Values estimated by a neural network for possibly hypothetical materials

At the ML-HSE06 hybrid DFT level, Hg2MgCs2Cl8 [C2/m] shows a predicted electronic band gap of 4.07 eV.
At the ML-r2SCAN meta-GGA level, the (01-12) surface of Sc4Ni2IrZn [P3m1] shows a surface energy of 1.46 J/m2.
At the ML-r2SCAN meta-GGA level, a CdSn gate on a-HfO2 (remark: a learned potential made the glass) shows a rigid work of separation of 0.48 J/m2.
According to ML-r2SCAN meta-GGA, the Si(001)–Er5Si3 interface, with interfacial S has an interface energy per unit area of -0.05 J/m2.
According to ML-r2SCAN meta-GGA, a (10-12)-oriented surface of SnZnBaF6 [P3] has a surface energy of 0.38 J/m2.
According to ML-r2SCAN meta-GGA, the (001) surface of Pb2MoO5 [C2/m] has a surface energy of 0.27 J/m2.
According to ML-r²SCAN+rVV10, double perovskite TiMgNd2O6 (remark: 4f levels left out) has a predicted electronic band gap of 3.77 eV.
At the ML-r²SCAN+rVV10 level, NiAl(110) on rock salt-type CaO(001) (remark: this method failed a lab check) shows a work of separation of 0.96 J/m2.
At the ML-r2SCAN meta-GGA level, a (100)-oriented surface of Sn3Ba2O8 [C2/m] shows a valence band maximum below the vacuum level of 3.07 eV.
According to ML-r²SCAN+rVV10 with HSE06 band edges, a NbFeSb(100)/BaB2O4(11-20) junction has a valence band step from BaB2O4 to NbFeSb of 4.01 eV.
According to ML-r²SCAN+rVV10, an Al(100)/CdTe(100) stack (remark: this method failed a lab check) has a work of separation of 0.72 J/m2.
According to ML-r²SCAN+rVV10, monolayer WSSe (Se side down) on HfSiS has an unrelaxed W_sep of 0.30 J/m2.